A fitted model's guesses (not first-principles results):

formula, method, remark, electron barrier [eV]
Ge with an Al0.7Pd0.3O1.2N0.3 overlayer, ML-r2SCAN with hybrid band edges, a learned potential made the glass; this method failed a lab check, 1.39